A fitted model's guesses for materials that may not exist (not simulated directly).

CaSi2S5 [Cmce] by ML-r2SCAN+rVV10 => shear modulus G 15.5 GPa